Estimates, from a fitted model

Columns: ML-estimated compression modulus [GPa]; ML-estimated Young's modulus [GPa]; ML-estimated shear modulus μ [GPa]; ML-estimated volume per atom [Å^3]
YFe4As12 = 123, 204, 87, 16.68
B4Bi2O9 = 44.9, 82, 33.8, 11.59
RbC3 = 23.9, 26.2, 10.3, 21.4
AlCuCF4O (P-1) = 27.0, 48.7, 20.0, 12.75
BiTe0.6S0.4Cl = 29.6, 32.6, 12.7, 29.4
Y0.992La0.008As0.99P0.01O4 (I41/amd) = 138, 152, 58, 13.10
PdNiS2 (R-3m) = 106, 92, 34.4, 15.71
K4Si24 = 83, 128, 52, 20.0
PbC5O5N2K4 = 22.4, 28.4, 11.4, 17.51
ScSbO4 (P3121) = 189, 242, 94, 11.56
La2Sn1.2Pt0.8O7 = 163, 166, 64, 13.59
CrAg14NO5F7 = 73, 37.5, 14.1, 14.72
Al2S5Zr (P21/c) = 62, 90, 35.4, 19.68
sulphur difluoride (SF2) (P42/mnm) = 10.1, 14.5, 5.7, 16.95
Ba6Li2ZnSi4 = 30.2, 42.8, 17.8, 31.4
Zr5.95Cr0.765Yb0.085Te2.2 = 111, 146, 56, 21.5